Compound & Symmetry & Theory & Electron band mass [m0] \\
\hline
cubic barium hafnium niobium oxide Ba3HfNb4O15 & Fm-3m, cubic & ML-DFT-r2SCAN & 0.63 \\
orthorhombic RbNa2PO4 & Pmn2_1, orthorhombic & ML-r²SCAN, without spin-orbit coupling, over all directions & 0.48 \\
orthorhombic Ag2Lu2SrGeSe7 & I222, orthorhombic & ML-r²SCAN+rVV10 & 0.43 \\
Cd4BeIn2Te8 & Cmcm & ML-r²SCAN+rVV10 & 0.172 \\